Estimates for ideal, clean interfaces

When P6/mmm YCo5(0001) on P63/mmc MnSb(10-10) is calculated with surrogate r²SCAN+rVV10, the work of separation is 2.77 J/m².

When hexagonal Mo2GaC(0001)/high-temperature hexagonal barium aluminate (0001) is calculated with surrogate r²SCAN+rVV10 (remark: this method failed a lab check: work of separation), the work of separation is 2.73 J/m².

When the yttrium orthovanadate (100) (zircon type)/ruthenium aluminide (110) interface is calculated with surrogate r²SCAN+rVV10 (remark: this method failed a lab check: a work of adhesion's change between two substrates), the work of separation is 0.95 J/m².

We ran surrogate r²SCAN+rVV10 on rhombohedral nickel carbide (10-14)/tetragonal dititanium nitride (111) and found that its work of separation is 4.49 J/m².

When Na(110) on LaInO3(001) (orthorhombic perovskite structure) is calculated with surrogate r²SCAN+rVV10 (remark: this method failed a lab check: a work of adhesion's change between two substrates), the work of separation is 1.16 J/m².

When Fm-3m Cu(100) on R-3 ZnSnF6(11-20) is calculated with surrogate r²SCAN+rVV10 (remark: this method failed a lab check: work of separation), the work of separation is 0.86 J/m².

When Pm-3n W(100) on I-42d SiO2(110) is calculated with surrogate r²SCAN+rVV10 (remark: this method failed a lab check: work of separation), the work of separation is 2.98 J/m².

When indium monoselenide (0001) (P63/mmc)/rhombohedral La2GeI2(0001) is calculated with surrogate r²SCAN+rVV10, the work of separation is 0.17 J/m².

When hexagonal vanadium aluminum carbide (0001)/orthorhombic yttrium chromite (100) is calculated with surrogate r²SCAN+rVV10 (remark: this method failed a lab check: work of separation), the work of separation is 3.24 J/m².

We ran surrogate r²SCAN+rVV10 on cubic LuMg(100)/cubic gallium phosphide (100) (remark: this method failed a lab check: work of separation) and found that its work of separation is 4.02 J/m².

When Ni(001) on SrVO3(110) (cubic perovskite structure) is calculated with surrogate r²SCAN+rVV10 (remark: this method has passed no lab check, and failed one on pairs that react), the work of separation is 1.81 J/m².

When orthorhombic BaPdS2(110)/orthorhombic SrN6(001) is calculated with surrogate r²SCAN+rVV10, the work of separation is 0.33 J/m².

When hexagonal Ta2AlC(0001)/rhombohedral thallium bismuth telluride (0001) is calculated with surrogate r²SCAN+rVV10 (remark: this method failed a lab check: work of separation), the work of separation is 1.15 J/m².

We ran surrogate r²SCAN+rVV10 on Im-3m Ta(100) on C2221 Y3TaO7(010) (remark: this method failed a lab check: work of separation) and found that its work of separation is 1.48 J/m².

When body-centered cubic niobium(110)/rhombohedral Ba2PCl(10-14) is calculated with surrogate r²SCAN+rVV10 (remark: this method failed a lab check: work of separation), the work of separation is 1.33 J/m².

When tetragonal zirconium trialuminide (001)/B2 NdZn(110) is calculated with surrogate r²SCAN+rVV10, the work of separation is 2.34 J/m².

We ran surrogate r²SCAN+rVV10 on orthorhombic scandium monogermanide (001)/C49 zirconium disilicide (010) and found that its work of separation is 2.75 J/m².

When tetragonal silver gallium sulfide (101)/cubic magnesium selenide (100) is calculated with surrogate r²SCAN+rVV10, the work of separation is 0.43 J/m².

We ran surrogate r²SCAN+rVV10 on orthorhombic hafnium disilicide (010)/tetragonal molybdenum dioxide (001) and found that its work of separation is 3.82 J/m².

When cubic PtSn2(111)/cubic iridium(100) is calculated with surrogate r²SCAN+rVV10, the work of separation is 3.05 J/m².

We ran surrogate r²SCAN+rVV10 on tin selenide (100) (Pnma)/hexagonal SrP(10-10) and found that its work of separation is 0.88 J/m².

When cubic SrHg(111)/C49 zirconium disilicide (010) is calculated with surrogate r²SCAN+rVV10, the work of separation is 1.75 J/m².

When rhombohedral PdCoO2(0001)/body-centered cubic tungsten(100) is calculated with surrogate r²SCAN+rVV10, the work of separation is 5.82 J/m².

When orthorhombic perovskite SrNbO3(100)/orthorhombic CaAg(001) is calculated with surrogate r²SCAN+rVV10, the work of separation is 1.5 J/m².

We ran surrogate r²SCAN+rVV10 on Cmcm HfSi2(021) on P-43m Cu3NbSe4(110) (remark: this method failed a lab check: work of separation) and found that its work of separation is 1.11 J/m².

When hexagonal close-packed osmium(10-10)/hexagonal tungsten carbide (10-11) is calculated with surrogate r²SCAN+rVV10, the work of separation is 5.47 J/m².

We ran surrogate r²SCAN+rVV10 on I41/amd WB(112) on P-62m Pt2Ge(10-10) and found that its work of separation is 3.61 J/m².

We ran surrogate r²SCAN+rVV10 on the indium tantalate (−111) (wolframite type)/molybdenum(110) interface (remark: this method failed a lab check: a work of adhesion's change between two substrates) and found that its work of separation is 2.04 J/m².

We ran surrogate r²SCAN+rVV10 on cubic K2Pt(110)/bixbyite gadolinium oxide (110) and found that its work of separation is 1.49 J/m².

We ran surrogate r²SCAN+rVV10 on rhombohedral perovskite LaCuO3(01-12)/orthorhombic cobalt digermanide (111) and found that its work of separation is 3.06 J/m².

We ran surrogate r²SCAN+rVV10 on hexagonal Pt2Ge(10-11)/face-centered cubic platinum(111) and found that its work of separation is 3.25 J/m².

We ran surrogate r²SCAN+rVV10 on the lanthanum gallate (120) (orthorhombic perovskite type)/strontium(111) interface (remark: this method failed a lab check: a work of adhesion's change between two substrates) and found that its work of separation is 1.49 J/m².